# Machine-learning estimates for known or invented materials (not calculations)

crystal & symmetry & method & average interband ε₂ between 800 and 2500 nm \\
\hline
V$_5$Te & Cmmm & ML-r2SCAN & 44.0 \\
YScCS & P$\bar{6}$m2 & ML-r2SCAN & 5.4 \\
BaOs$_2$As$_2$ & I4/mmm & ML-r2SCAN & 12.7 \\
YScP$_2$ & R$\bar{3}$m & ML-r2SCAN & 7.0 \\
PdZn7 & Fm-3m & ML-r2SCAN & 42.6 \\
NbZn$_4$GaCoRh$_3$ & C2/c & ML-r2SCAN & 38.2 \\
Al5Ag2MoRh & Imm2 & ML-r2SCAN & 24.8 \\
Nb3Au & Pm-3n & ML-r2SCAN & 61.3 \\
Y3NiGa10 & Pmmm & ML-r2SCAN & 30.8 \\
SrLaRu2Si2 & P-3m1 & ML-r2SCAN & 23.6 \\
Hf$_6$Sn$_2$C & Fm$\bar{3}$m & ML-r2SCAN & 37.9 \\
ZnLa7 & Fm-3m & ML-r2SCAN & 69.9 \\
Sc$_2$PtAg & Fm$\bar{3}$m & ML-r2SCAN & 20.6 \\
Ca$_3$Al$_2$ & Pnma & ML-r2SCAN & 32.6 \\
Mg$_4$ZnTa$_3$ & P4/mmm & ML-r2SCAN & 42.1 \\
MoRh2Ga8 & Immm & ML-r2SCAN & 22.3 \\
Ba$_2$Mg$_3$Ir$_2$Ga & Cm & ML-r2SCAN & 30.7 \\
Mg3Fe2AlO9 & P-3m1 & ML-r²SCAN+U & 7.8 \\
Y$_3$Bi$_2$Te & P$\bar{3}$m1 & ML-r²SCAN+rVV10 & 4.1 \\
Mg$_7$Tl$_3$ & C2/m & ML-r2SCAN & 62.7 \\
Ca3Zn7Au2 & R-3m & ML-r2SCAN & 50.8 \\
Sc4ZnIr9Ru4 & P-3 & ML-r2SCAN & 63.2 \\
Mg$_2$Sc$_2$SiSb$_2$ & I4/mmm & ML-r2SCAN & 11.0 \\
CaYCuAg & F$\bar{4}$3m & ML-r2SCAN & 18.0 \\